Estimates, from a fitted model

For each compound: ML-estimated rigidity modulus [GPa]; ML-estimated Debye temperature [K]
Ta2Fe2WO11: 81, 459
HfC0.98O0.02: 195, 570
Zn2GeS4: 26.6, 317
RbY2K6F13: 16.2, 298
MgP2Sn: 28.4, 346
Al6P: 40.0, 465
VCl5: 5.7, 169
Ia-3d Mn3Ga2(TiO4)3: 72, 561
FeIr3: 166, 372
CaTlAgS3: 19.3, 205
Pm-3m MoRu: 113, 416
ZrPd2: 38.3, 239
orthorhombic GdBCO (Pmmm, no. 47): 63, 380
CeTi6: 36.9, 309
Zr0.85Mn0.15: 37.8, 262
lead(IV) sulfide: 24.9, 206